SrZr0.5Ti0.5O3/PbZrO3 on KTaO3(001) by an ML model of a dielectric-dependent hybrid+SOC (remark: this method failed a lab check) -> ΔEv (SrZr0.5Ti0.5O3 relative to PbZrO3) -1.0 eV
β-Al0.75In0.5Ga0.75O3/β-Al0.75Ga1.25O3 on β-Al0.5In0.5GaO3(010) by an ML model of a dielectric-dependent hybrid+SOC (remark: this method failed a lab check) -> ΔEv (β-Al0.75In0.5Ga0.75O3 relative to β-Al0.75Ga1.25O3) 0.0 eV
NaSbO3/LaGa0.25Sc0.75O3 interface grown on Sr0.5Pb0.5HfO3(001) by an ML model of a dielectric-dependent hybrid+SOC (remark: this method failed a lab check) -> ΔEv (NaSbO3 relative to LaGa0.25Sc0.75O3) -0.4 eV
BaTiO3/PbSn0.75Ti0.25O3 interface grown on LSAT(001) by an ML model of a dielectric-dependent hybrid+SOC (remark: this method failed a lab check) -> ΔEv (BaTiO3 relative to PbSn0.75Ti0.25O3) -0.5 eV
β-(Al0.125Ga0.875)2O3/β-Ga2O3 interface grown on β-Al1.5In0.25Ga0.25O3(001) by an ML model of a dielectric-dependent hybrid+SOC (remark: this method failed a lab check) -> ΔEv (β-Al0.25Ga1.75O3 relative to β-Ga2O3) 0.0 eV
NaNbO3/La0.5Y0.5ScO3 interface grown on PbZr0.25Ge0.75O3(001) by an ML model of a dielectric-dependent hybrid+SOC (remark: this method failed a lab check) -> ΔEv (NaNbO3 relative to La0.5Y0.5ScO3) -0.1 eV
β-(In0.25Ga0.75)2O3/β-(Al0.125Ga0.875)2O3 interface grown on β-Ga2O3(010) by an ML model of a dielectric-dependent hybrid+SOC (remark: this method failed a lab check) -> ΔEv (β-In0.5Ga1.5O3 relative to β-Al0.25Ga1.75O3) 0.0 eV
CaSnO3/BaSnO3 interface grown on CaSnO3(001) by an ML model of a dielectric-dependent hybrid+SOC (remark: this method failed a lab check) -> ΔEv (CaSnO3 relative to BaSnO3) -0.2 eV
SrSnO3/La0.5Bi0.5Lu0.5Y0.5O3 interface grown on KTa0.5Nb0.5O3(001) by an ML model of a dielectric-dependent hybrid+SOC (remark: this method failed a lab check) -> ΔEv (SrSnO3 relative to La0.5Bi0.5Lu0.5Y0.5O3) -1.8 eV
PbZrO3/PbSnO3 interface grown on AgNbO3(001) by an ML model of a dielectric-dependent hybrid+SOC (remark: this method failed a lab check) -> ΔEv (PbZrO3 relative to PbSnO3) 0.4 eV
SrTiO3/La0.5Bi0.5InO3 interface grown on KNbO3(001) by an ML model of a dielectric-dependent hybrid+SOC (remark: this method failed a lab check) -> ΔEv (SrTiO3 relative to La0.5Bi0.5InO3) -0.5 eV
β-AlIn0.25Ga0.75O3/β-(Al0.75Ga0.25)2O3 interface grown on β-Al0.5In0.25Ga1.25O3(010) by an ML model of a dielectric-dependent hybrid+SOC (remark: this method failed a lab check) -> ΔEv (β-AlIn0.25Ga0.75O3 relative to β-Al1.5Ga0.5O3) 0.1 eV
β-(Al0.125Ga0.875)2O3/β-Al0.5In0.5GaO3 interface grown on β-Al0.75Ga1.25O3(010) by an ML model of a dielectric-dependent hybrid+SOC (remark: this method failed a lab check) -> ΔEv (β-Al0.25Ga1.75O3 relative to β-Al0.5In0.5GaO3) -0.2 eV
β-Al0.5In0.25Ga1.25O3/β-AlGaO3 interface grown on β-Al0.25Ga1.75O3(010) by an ML model of a dielectric-dependent hybrid+SOC (remark: this method failed a lab check) -> ΔEv (β-Al0.5In0.25Ga1.25O3 relative to β-AlGaO3) 0.1 eV
NaTaO3/Ba0.5Sr0.5TiO3 on KNbO3(001) by an ML model of a dielectric-dependent hybrid+SOC (remark: this method failed a lab check) -> ΔEv (NaTaO3 relative to Ba0.5Sr0.5TiO3) -0.4 eV
La0.5Y0.5Sc0.75Lu0.25O3/Ba0.5Sr0.5Zr0.75Sn0.25O3 interface grown on BaSnO3(001) by an ML model of a dielectric-dependent hybrid+SOC (remark: this method failed a lab check) -> ΔEv (La0.5Y0.5Sc0.75Lu0.25O3 relative to Ba0.5Sr0.5Zr0.75Sn0.25O3) 0.7 eV
BaHf0.75Ti0.25O3/LaSc0.25In0.75O3 interface grown on BaSnO3(001) by an ML model of a dielectric-dependent hybrid+SOC (remark: this method failed a lab check) -> ΔEv (BaHf0.75Ti0.25O3 relative to LaSc0.25In0.75O3) -0.2 eV
KNbO3/AgNbO3 interface grown on Ba0.5Sr0.5TiO3(001) by an ML model of a dielectric-dependent hybrid+SOC (remark: this method failed a lab check) -> ΔEv (KNbO3 relative to AgNbO3) -0.7 eV
BaSnO3/KTaO3 interface grown on BaSnO3(001) by an ML model of a dielectric-dependent hybrid+SOC (remark: this method failed a lab check) -> ΔEv (BaSnO3 relative to KTaO3) -0.4 eV
SrZr0.5Sn0.5O3/AgNbO3 on SrTiO3(001) by an ML model of a dielectric-dependent hybrid+SOC (remark: this method failed a lab check) -> ΔEv (SrZr0.5Sn0.5O3 relative to AgNbO3) -1.5 eV
PbZr0.25Ti0.75O3/SrZrO3 interface grown on BaTiO3(001) by an ML model of a dielectric-dependent hybrid+SOC (remark: this method failed a lab check) -> ΔEv (PbZr0.25Ti0.75O3 relative to SrZrO3) 1.5 eV
β-Al1.25In0.5Ga0.25O3/β-(Al0.75Ga0.25)2O3 interface grown on β-AlGaO3(−201) by an ML model of a dielectric-dependent hybrid+SOC (remark: this method failed a lab check) -> ΔEv (β-Al1.25In0.5Ga0.25O3 relative to β-Al1.5Ga0.5O3) 0.6 eV
CaZr0.75Sn0.25O3/La0.5Bi0.5Al0.5Ga0.5O3 interface grown on NdGaO3(001) by an ML model of a dielectric-dependent hybrid+SOC (remark: this method failed a lab check) -> ΔEv (CaZr0.75Sn0.25O3 relative to La0.5Bi0.5Al0.5Ga0.5O3) -0.9 eV
CaSnO3/NaTa0.5Sb0.5O3 interface grown on SrTiO3(001) by an ML model of a dielectric-dependent hybrid+SOC (remark: this method failed a lab check) -> ΔEv (CaSnO3 relative to NaTa0.5Sb0.5O3) -0.1 eV
PbZrO3/BaZr0.25Ti0.75O3 interface grown on BiInO3(001) by an ML model of a dielectric-dependent hybrid+SOC (remark: this method failed a lab check) -> ΔEv (PbZrO3 relative to BaZr0.25Ti0.75O3) 0.7 eV
BiAlO3/KTaO3 interface grown on Na0.5Ag0.5SbO3(001) by an ML model of a dielectric-dependent hybrid+SOC (remark: this method failed a lab check) -> ΔEv (BiAlO3 relative to KTaO3) 0.8 eV
LaGaO3/KNb0.75Sb0.25O3 on KTaO3(001) by an ML model of a dielectric-dependent hybrid+SOC (remark: this method failed a lab check) -> ΔEv (LaGaO3 relative to KNb0.75Sb0.25O3) 0.1 eV
β-Ga2O3/β-Al0.5In0.5GaO3 interface grown on β-AlIn0.25Ga0.75O3(010) by an ML model of a dielectric-dependent hybrid+SOC (remark: this method failed a lab check) -> ΔEv (β-Ga2O3 relative to β-Al0.5In0.5GaO3) -0.3 eV
Sr0.5Pb0.5Zr0.75Ti0.25O3/NaNbO3 interface grown on PbHfO3(001) by an ML model of a dielectric-dependent hybrid+SOC (remark: this method failed a lab check) -> ΔEv (Sr0.5Pb0.5Zr0.75Ti0.25O3 relative to NaNbO3) 0.5 eV
BiLuO3/PbHfO3 on PbHfO3(001) by an ML model of a dielectric-dependent hybrid+SOC (remark: this method failed a lab check) -> ΔEv (BiLuO3 relative to PbHfO3) 0.2 eV
β-(In0.125Ga0.875)2O3/β-AlGaO3 interface grown on β-Al0.75In0.25GaO3(−201) by an ML model of a dielectric-dependent hybrid+SOC (remark: this method failed a lab check) -> ΔEv (β-In0.25Ga1.75O3 relative to β-AlGaO3) 0.3 eV
Ba0.5Ca0.5Zr0.75Hf0.25O3/Y0.5Bi0.5Sc0.75Lu0.25O3 interface grown on BaSnO3(001) by an ML model of a dielectric-dependent hybrid+SOC (remark: this method failed a lab check) -> ΔEv (Ba0.5Ca0.5Zr0.75Hf0.25O3 relative to Y0.5Bi0.5Sc0.75Lu0.25O3) -1.3 eV